Estimates, from a fitted model

For each compound: ML-estimated band gap E_g [electron-volts]; ML-estimated mean atomic volume [Å³]; ML-estimated bulk modulus [GPa]; ML-estimated formation enthalpy [eV per atom]; ML-estimated thermal conductivity κ [W/(m K)]
Mg0.9Mn0.1GaPO5 [P21/c], 5.5 12.31 99 -2.69 3.58
AgGa$_{0.95}$Ge$_{0.05}$S$_2$, 2.7 21.3 65 -0.62 1.09
BeZn3S4 [I-42m], 4.1 18.27 85 -1.09 7.6
Ba$_2$InS$_5$Sb, 2.5 27.0 43.4 -1.40 0.82
trigonal Cs$_3$Sb$_{0.53}$Bi$_{1.47}$Cl$_9$ [P321], 2.9 33.6 13.8 -1.60 0.291
Cs2ZnSiTe4 [I-42m], 1.9 38.6 15.1 -0.78 0.68
PZn, 1.2 17.48 80 -0.30 3.11
Cu1.52Ag0.48ZnSnSe4, 1.0 23.6 58 -0.47 1.70
GeS$_2$Sr$_2$Te$_2$, 1.5 29.1 35.2 -1.39 0.87
Ge$_{0.03}$Te$_{0.01}$Pb$_{0.99}$Se$_{0.97}$, 0.23 28.7 51 -0.48 1.39
Li5SbI2O3, 3.8 18.81 26.5 -1.74 1.33
Zn$_{0.4}$Cu$_{0.6}$O, 1.8 10.75 100 -1.14 4.87
Os$_{0.57}$Ru$_{0.43}$AsS, 1.2 16.13 161 -0.50 10.7
AlKSb$_2$Se$_5$, 1.7 28.7 20.6 -0.68 0.66
B$_4$H$_6$NiS$_5$, 3.1 13.95 16.1 -0.29 3.36
Gd$_7$RbS$_{11}$, 2.4 23.5 69 -2.30 1.18